# Values estimated by a neural network (not simulated directly)

crystal & symmetry & case & theory & remark & result \\
\hline
RhTiGe & Ima2, orthorhombic & (010) surface & ML-DFT-r2SCAN & - & adsorption energy of H by r2SCAN -0.74 eV \\
BiLuO$_3$/SrSnO$_3$ interface, strained to BiLuO$_3$ (001) & - & - & an ML model of a dielectric-dependent hybrid with spin–orbit coupling & this method failed a lab check & hole barrier from the first layer into the second 1.48 eV \\
Mo$_3$Si/GaSb(001) stack & - & - & ML-r2SCAN with HSE06 band edges & this method failed a lab check & electron barrier 0.42 eV \\
Rb2ThS6 & P42/nmc & - & ML-r2SCAN+rVV10 & - & predicted band gap 2.11 eV \\
single-layer ZrSe$_2$ in contact with Cu(100) & - & - & ML-r2SCAN+rVV10 with HSE06 band edges & this method failed a lab check & electron barrier 0.25 eV \\
FeKGe$_2$SiO$_8$ & P$\bar{1}$, triclinic & neutral K vacancy (VK), K-rich growth conditions & ML-DFT-r2SCAN & - & defect formation energy 5.64 eV \\
trirutile TiLi$_2$F$_6$ & - & (101) surface, from the bulk band edges & ML-DFT-r2SCAN & - & ionization energy 9.53 eV \\
ordered CdS$_{0.75}$Se$_{0.25}$ & P$\bar{4}$3m, cubic & - & ML-G0W0 with spin-orbit coupling & - & predicted band gap 2.15 eV \\
IrZrNd & P4/nmm, tetragonal & (101) surface & ML-RPBE & - & adsorption energy of OH by RPBE -1.96 eV \\
ordered SbS$_{1.75}$Te$_{0.25}$ & P2$_1$/c, monoclinic & (121) surface & ML-r2SCAN+rVV10 & - & ionization energy 5.56 eV \\
LiBa$_2$Se & R$\bar{3}$m, rhombohedral & (01$\bar{1}$2) surface & ML-r2SCAN+rVV10 & - & work function 2.26 eV \\
La–Y–O–N glass (36.3 at.% La, 8 at.% Y, 34.6 at.% O and 21.2 at.% N) & - & - & ML-r2SCAN+rVV10 & a learned potential made the glass & density 5.88 g/cm³ \\